Estimated by a model fitted to DFT

c-Si, interstitial Co atom paired with an extra Si atom between lattice sites at nearest-neighbour distance by ML-estimated HSE06 (remark: shallow levels aren't counted) => 0/-1 transition level relative to the CBM (downward) 0.19 eV
monoclinic HfO2, complex of P on the O sublattice and the K_i defect at nearest-neighbour separation by ML-HSE06 (remark: shallow levels aren't counted) => ε(+4/+2) referenced to the valence band edge 2.17 eV
SiC in F-43m, Ru_C bound to a nearest-neighbour C vacancy with charge +2, 3C by estimated r2SCAN => migration barrier 5.91 eV
monoclinic ZrO2, S substituting for O paired with substitutional W on the Zr sublattice by estimated HSE06 (remark: shallow levels aren't counted) => E(+8/+6) − E_VBM 0.64 eV
θ-Al2O3, substitutional F on the O site immediately neighbouring Zr at a site normally held by Al by surrogate HSE06 => binding energy (positive if they attract) (F_O(+1) + Zr_Al(0) → F_O–Zr_Al(+1)) 0.27 eV
wurtzite GaN, Sr-on-Ga substitution in the first coordination shell of the H_i defect by estimated HSE06 => energy gain upon Sr_Ga(-1) + H_i(+1) → Sr_Ga–H_i(0) 1.46 eV
wurtzite AlN, Fe on the Al site paired with a Zr atom occupying an Al site by surrogate HSE06 => pair binding energy (Fe_Al(-1) + Zr_Al(0) → Fe_Al–Zr_Al(-1)) 0.64 eV
HfZrO4 in Pc, Ba on Zr's site next to Ta on Hf's site, an ordered alloy by ML-estimated HSE06 (remark: shallow levels aren't counted) => thermodynamic charge transition level (-4/-5) from the valence band 5.38 eV
β-Ga2O3, Be at a site normally held by Ga and Cl at an interstitial site side by side by ML-HSE06 => neutral binding energy 3.02 eV
ZrSiO4 in I41/amd, Ca substituting for Si next to a V_O vacancy by estimated HSE06 (remark: shallow levels aren't counted) => charge transition level (+3/+2) below the conduction band minimum 6.34 eV
HfSiO4 in I41/amd, substitutional P on the Si site and an interstitial Ni atom on neighbouring sites by ML-HSE06 => binding energy associated with P_Si(-3) + Ni_i(0) → P_Si–Ni_i(-3) 1.65 eV